Estimates from a network trained on simulations for known or invented materials (not first-principles results)

CaO$_{2}$Au in No. 166 | ML-r2SCAN meta-GGA | bulk modulus B 101 GPa
crystalline NbPt deposited on a-HfO$_{2}$, with 7 interfacial O atoms per nm² | ML-r2SCAN meta-GGA (remark: a learned potential made the glass; this method failed a lab check) | effective work function of the metal on the dielectric 4.67 eV
β-tungsten monocarbide, (1 0 0) slab | ML-r2SCAN meta-GGA | ΔE_H* (r2SCAN) -0.26 eV
SrZnS$_{2}$ (strontium zinc sulfide) in No. 14 | ML-r2SCANh | high-frequency dielectric constant 4.79
amorphous Al–Ni–Si (20 at.% Al, 10 at.% Ni and 70 at.% Si) | ML-r2SCAN meta-GGA (remark: a learned potential made the glass; the modulus is about 15% above a fully relaxed glass's) | E 106 GPa
Rh3Ta on amorphous ZrO2 | ML-r2SCAN meta-GGA (remark: a learned potential made the glass) | rigid work of separation 2.26 J m⁻²
Cu$_{2}$SbTe in No. 187 | ML-r2SCAN meta-GGA | formation enthalpy 0.01 eV per atom
Ca2MgAu4Al3 in P-4m2 | ML-HSE06 hybrid DFT | predicted E$_{g}$ 0.00 eV